Within ML-DFT-r2SCAN, MnCoAs (P-3) is found to have a modulus of rigidity (G) of 59 GPa.
polar orthorhombic ZrO<sub>2</sub>(110) with a tetragonal LaCuOS(101) overlayer was studied in ML-r2SCAN+rVV10 with HSE06 band edges, where its valence band lineup (film measured from the substrate) equals 2.65 eV.
Within ML-r2SCAN+U, Cu2HgTe4 (I41/a) is found to have a modulus of rigidity (G) of 16.0 GPa.
Mn3GaGe2 (P6/mmm) was studied in ML-DFT-r2SCAN, where its intraband plasma frequency equals 3.37 eV.
Within ML-DFT-r2SCAN, Sn<sub>3</sub>La/a-Al<sub>2</sub>O<sub>3</sub> (remark: a learned potential made the glass) is found to have an unrelaxed work of adhesion of 1.21 J/m^2.
Within ML-DFT-r2SCAN, the interface between Ti<sub>3</sub>Pd<sub>5</sub> and AlN(000-1) is found to have an interface energy of 1.98 J/m^2.
Within ML-DFT-r2SCAN, PbMo2O6 (C2/m) (at 300 K) is found to have a κ<sub>L</sub> (isotopically pure) of 3.02 W/(m K).
Within ML-DFT-r2SCAN, the (11-20) surface of Ag5MoPb3 (P63/mcm) is found to have a γ<sub>surf</sub> of 0.64 J/m^2.
ZnAg<sub>2</sub>Cl<sub>4</sub> (Fd-3m) was studied in ML-DFT-HSE06, where its predicted band-gap energy equals 3.34 eV.
Within ML-DFT-r2SCAN, IrRhLa<sub>6</sub> (P-31c) is found to have a bulk modulus of 33.0 GPa.
CaSr<sub>2</sub>Ba<sub>3</sub> (Cmmm) was studied in ML-DFT-r2SCAN, where its modulus of rigidity (G) equals 5.9 GPa.
Within ML-DFT-r2SCAN, a (100) slab of ZnCo<sub>2</sub>Sr (Pmma) is found to have a γ<sub>surf</sub> of 0.94 J/m^2.
Within ML-r2SCAN+rVV10, the Pt<sub>3</sub>Sn(111)/Ta<sub>2</sub>O<sub>5</sub>(100) (B-type pentoxide type) interface (remark: this method failed a lab check) is found to have a W<sub>sep</sub> of 0.83 J/m^2.
CaLaPuO6 (P-31c) was studied in ML-r2SCAN+U, where its predicted band-gap energy equals 2.20 eV.
Within ML-DFT-r2SCAN, largely disordered Y<sub>3</sub>Mg/a-ZrO<sub>2</sub>, with 2 interfacial O atoms per nm² (remark: a learned potential made the glass; this method failed a lab check) is found to have an effective work function of 3.45 eV.
An Al substitutional on C in Mg<sub>2</sub>B<sub>24</sub>C (P-4n2) was studied in ML-DFT-HSE06 (remark: further charges may be stable), where its ε(0/-) − E<sub>v</sub> equals 1.51 eV.
Within ML-DFT-r2SCAN, a dilute Ga solute in tin (Fd-3m) is found to have an enthalpy of dissolution of the solute from its elemental form of 0.20 eV.
the Ir(001)/Hf-terminated SrHfO<sub>3</sub>(010) (orthorhombic perovskite type) interface was studied in ML-r2SCAN+rVV10 (remark: this method failed a lab check), where its W<sub>sep</sub> equals 1.87 J/m^2.
P42/mnm TaO2(100) on R-3m RbLuO2(0001) was studied in ML-r2SCAN+rVV10 (remark: this method failed a lab check), where its W<sub>sep</sub> equals 0.44 J/m^2.
amorphous Hf58Ta30La12 oxide was studied in ML-DFT-r2SCAN (remark: a learned potential made the glass), where its zero-frequency dielectric constant equals 19.8.
A (110) slab of Ga<sub>3</sub>MnTi<sub>2</sub> (Cmmm) was studied in ML-DFT-r2SCAN, where its γ<sub>surf</sub> equals 1.66 J/m^2.
Within ML-DFT-r2SCAN, barium nitridoborate (Cmce) is found to have a modulus of rigidity (G) of 21.6 GPa.
Li at an interstitial site in GeS<sub>2</sub>Br<sub>6</sub> (P2<sub>1</sub>/c) was studied in ML-r2SCAN with HSE06 band edges (remark: further charges may be stable), where its ε(+/0) − E<sub>v</sub> equals 2.14 eV.
Au<sub>5</sub>Ce<sub>2</sub>Ac<sub>3</sub>S<sub>10</sub> (C2/m) was studied in ML-DFT-r2SCAN, where its m<sub>e</sub>* equals 9.8 m₀.